Estimated by a model fitted to DFT

Compound	Method	Remark	Work of separation per unit area [J m-2]
Pm-3n W(100) on Fd-3m Ge(111)	estimated r2SCAN+rVV10	this method failed a lab check: work of separation	3.52
YPd3(100) on top of FeSe2(101)	estimated r2SCAN+rVV10	this method failed a lab check: work of separation	2.34
P63/mmc La(0001) on R-3m TlBiTe2(0001)	estimated r2SCAN+rVV10	this method failed a lab check: work of separation	1.47
Pb(111) on top of GaO2H(100)	estimated r2SCAN+rVV10	this method failed a lab check: work of separation	0.4
Fm-3m Co2MnGa(100) on P-3m1 Co2AlSi2(01-11)	estimated r2SCAN+rVV10	-	4.06
LaSeF(10-12) on top of AlO2H(100)	estimated r2SCAN+rVV10	-	0.71
HfIr3(111) on top of Fe2O3(01-12)	estimated r2SCAN+rVV10	this method failed a lab check: work of separation	2.51
Mo(110) on top of TmIn3(110)	estimated r2SCAN+rVV10	-	3.1
V3Ge(110) on top of ScPt(110)	estimated r2SCAN+rVV10	-	3.69
P6/mmm CoSn(0001) on I4/mmm BaO2(001)	estimated r2SCAN+rVV10	this method failed a lab check: work of separation	0.62
Pt6Si5(001) on top of Ho(0001)	estimated r2SCAN+rVV10	-	4.26
ScAl3(100) on top of As2S3(010)	estimated r2SCAN+rVV10	this method failed a lab check: work of separation	1.59
MoP(0001) on top of ScSb(100)	estimated r2SCAN+rVV10	-	3.25
Im-3m Mo(110) on Fm-3m ErSb(100)	estimated r2SCAN+rVV10	-	2.54
TaIr3(100) on top of CaWO4(001)	estimated r2SCAN+rVV10	this method failed a lab check: work of separation	2.38
Ag(100) on top of InS(101)	estimated r2SCAN+rVV10	this method failed a lab check: work of separation	1.02